Surrogate-model predictions

| formula | method | remark | work of separation per unit area [J m⁻²] |
|---|---|---|---|
| Mo2B(211) deposited on BiOBr(001) | estimated r²SCAN+rVV10 | this method failed a lab check: work of separation | 0.66 |
| CuAu3(100) deposited on Sr3SiO(100) | estimated r²SCAN+rVV10 | this method failed a lab check: work of separation | 2.22 |
| FePt(001) deposited on WTe2(001) | estimated r²SCAN+rVV10 | - | 1.44 |
| SnTe(111) deposited on cubic C(111) | estimated r²SCAN+rVV10 | - | 2 |